Estimated by a model fitted to DFT

{"compound": "β-Ga2O3", "system": "C replacing an O atom next to a Se_O substitution", "method": "ML-estimated HSE06", "binding energy (positive if they attract) (Fermi level at mid-gap) [eV]": 0.2}
{"compound": "zinc-blende InP", "system": "Te in place of one P atom beside As substituting for In", "method": "ML-estimated HSE06", "remark": "shallow levels aren't counted", "transition level above valence band (+3/+2) [eV]": 0.04}
{"compound": "4H-SiC", "system": "nearest-neighbour pair of Cr at an interstitial site and the F_i defect", "method": "surrogate HSE06", "fixed-charge binding energy for Cr_i(+2) + F_i(+1) → Cr_i–F_i(+3) [eV]": 0.07}
{"compound": "wurtzite AlN", "system": "complex of substitutional Sn on the Al sublattice and a missing Al atom", "method": "surrogate HSE06", "remark": "shallow levels aren't counted", "ε(+1/0) − E_V [eV]": 1.35}
{"compound": "germanium", "system": "substitutional indium on the germanium sublattice paired with a potassium atom at an interstitial site", "method": "ML-estimated HSE06", "complex binding energy with E_F at the valence band's top [eV]": 0.43}
{"compound": "zinc-blende GaAs", "system": "nearest-neighbor pair of interstitial Fe and Br at an As site", "method": "ML-HSE06", "binding energy (positive if they attract) (Br_As(+2) + Fe_i(+1) → Br_As–Fe_i(+3)) [eV]": -0.61}
{"compound": "GeO2", "space_group": "P3121", "system": "H atom at an interstitial site in charge state -1, α-quartz", "method": "ML-r2SCAN", "migration barrier [eV]": 0.6}
{"compound": "monoclinic HfO2", "system": "K_i-N_i pair", "method": "ML-predicted HSE06", "charge-conserving binding energy for K_i(+1) + N_i(+2) → K_i–N_i(+3) [eV]": -0.15}
{"compound": "wurtzite BeO", "space_group": "P63mc", "system": "single S atom replacing O next to As occupying one Be site", "method": "estimated HSE06", "remark": "shallow levels aren't counted", "+1/-1 ionization level above the VBM [eV]": 5.88}
{"compound": "hexagonal La2O3", "system": "Be atom occupying a La site next to a H atom at an interstitial site", "method": "estimated HSE06", "binding energy in the neutral charge state [eV]": 4.84}
{"compound": "litharge-type SnO", "system": "Al on the Sn sublattice adjacent to the Na_Sn substitutional defect", "method": "ML-HSE06", "binding energy of the neutral pair [eV]": 0.64}
{"compound": "zinc-blende ZnS", "system": "one Sb atom in place of a host Zn atom in the first coordination shell of Hf on the Zn sublattice", "method": "surrogate HSE06", "pair binding energy at total charge +1 [eV]": 1.05}
{"compound": "Al2O3", "space_group": "R-3c", "system": "diffusing Pd interstitials in charge state +1, corundum", "method": "ML-predicted r2SCAN", "migration barrier [eV]": 1.95}
{"compound": "InGaZnO4", "space_group": "P2/m", "system": "complex of P at a site normally held by Zn and the N_i defect at nearest-neighbour separation, an ordered alloy", "method": "estimated HSE06", "binding energy at E_F = the valence band's top [eV]": -1.91}
{"compound": "bixbyite In2O3", "space_group": "Ia-3", "system": "complex of a C_In substitution and a vacancy on the oxygen site", "method": "estimated HSE06", "binding energy of the complex formed via C_In(+1) + v_O(+2) → C_In–v_O(+3) [eV]": 0.85}
{"compound": "HfZrO4", "space_group": "Pc", "system": "nearest-neighbor pair of a Zr vacancy and a Hf vacancy, an ordered alloy", "method": "ML-predicted HSE06", "remark": "shallow levels aren't counted", "transition level below conduction band (-6/-8) [eV]": 3.03}